Estimates only: a machine-learned model predicted what each named method would give, and no value below is a calculation or measurement. Some random noise has been added.

Evaluating the relaxed work of separation for Sr(111) in contact with Al-ended V2AlC(0001) (211 MAX structure) across an interface containing B impurities at 3.5e14 cm⁻² (remark: not checked against measurements) with ML-estimated r2SCAN gives 1.67 J/m².
The ML-estimated HSE06 data give the association energy (energy released on pairing, with all species neutral) for the nearest-neighbour pair of B at an interstitial site and the Ta interstitial in SiGe (F-43m) as 2.2 eV.
The ML-estimated HSE06 pair binding energy (energy of the isolated neutral defects minus that of the neutral pair) for Re substituting for Si immediately neighbouring a single Al interstitial in SiO2 is 6.5 eV.
For reference, the ML-estimated r2SCAN segregation energy per dopant atom for the Hf2Si/Ge(001) interface with the Ti interstitial (remark: an idealized interface) is -2.5 eV.
Turning to In(101) on δ-MoN-type MoN(0001) with 10.6 H atoms per square nanometre trapped beneath the film (remark: this method has passed no lab check, and failed one on pairs that react), the ML-estimated r2SCAN+rVV10 work of separation (relaxed separated slabs minus the joined interface, per unit area, with the impurity on its preferred side) amounts to about 0.7 J/m2.
The ML-estimated r2SCAN prediction for the energy of segregation (dopant at the optimal interface site minus dopant in the semiconductor) of a single Zr interstitial at the buried interface of amorphous Ga0.9Al0.1O1.5-covered Si(001) (remark: an idealized interface; a learned potential made the glass) is about -2.7 eV.
System: In on the Si sublattice directly beside the Se_Si substitutional defect in Si (Fd-3m); functional: ML-estimated HSE06; pair stabilization energy (energy saved by combining two neutral defects into a neutral complex): 2.1 eV.
Entry for the nearest-neighbour pair of the Pt_i defect and one Au atom in place of a host Si atom in SiGe (F-43m): ML-estimated HSE06 binding energy (separated minus paired, all defects neutral) = 1.01 eV.
Based on ML-estimated HSE06, the pair stabilization energy (energy saved by combining two neutral defects into a neutral complex) for the nearest-neighbour pair of the Hf interstitial and a single Al atom replacing Ge in SiGe, ordered as zinc blende (the real alloy is random) is estimated at 1.4 eV.
[ML-estimated HSE06] The interstitial trapping energy for Si (Fd-3m) containing an interstitial Au atom attached to a vacancy with four S on neighbouring lattice sites (remark: all defects neutral) is 1.74 eV.
Applied to an interface holding Al impurities at 7.3e14 cm⁻² between Ba(110) and bixbyite-type Sc2O3(110) (remark: not checked against measurements), ML-estimated r2SCAN gives the work of separation (relaxed, with the impurity staying on whichever surface gives the lower energy) as 0.74 J/m2.
The work of separation (relaxed, with the impurity staying on whichever surface gives the lower energy) that ML-estimated r2SCAN assigns to an overlayer of Cd(0001) on B-ended Ta2B(001) (CuAl2 structure) with 1.0e15 N atoms per square centimetre at the buried interface (remark: not checked against measurements) is 0.63 J/m2.
For an extra Na atom between lattice sites with a single Mn atom replacing Ge as its nearest neighbour in SiGe (F-43m), the ML-estimated HSE06 binding energy (energy released when two neutral defects form a neutral pair) is about 1.5 eV.
System: germanium with a single P atom replacing Ge sitting right next to the Co-on-Ge substitution; functional: ML-estimated HSE06; binding energy (energy released when two neutral defects form a neutral pair): about 1.7 eV.
The value we adopt for the ML-estimated HSE06 binding energy of the 1NN complex of the P-on-Mo substitution with one Zn atom in place of a host Te atom in monolayer MoTe2 (remark: all defects neutral) is 1.6 eV.
